Predictions of a model fitted to DFT for known or invented materials (not first-principles results):

[ML-DFT (r2SCAN)] TaNbZn2Co3Au (space group Pmm2): shear modulus = 71 GPa
[ML-DFT (r2SCAN)] Ti16SeS3 (space group Pbcm), (100) surface: work function = 3.75 eV
[ML-DFT (r2SCAN)] Mg4In16SnPt (space group Amm2): bulk modulus = 48.4 GPa
[ML-DFT (r2SCAN)] HfZr7Ta3N12 (space group Fm-3m), Ta–Zr antisite pair, charge: 0: energy to exchange two nearby atoms = -0.23 eV
[ML-r2SCAN+rVV10 with HSE06 band edges] cubic CoSi2(111)/hexagonal MgTe(10-10) interface (remark: this method failed a lab check): electron barrier = 1.79 eV
[ML-r2SCAN with HSE06 band edges] Nb2AlC in contact with GaN(000-1) (remark: this method failed a lab check): electron barrier = 0.90 eV
[ML-DFT (r2SCAN)] LiCdAsO4 (space group Pnma): estimated band gap = 3.12 eV
[ML-r2SCAN with HSE06 band edges] LaPt2 on Ge(110) (remark: this method failed a lab check): electron barrier = 0.57 eV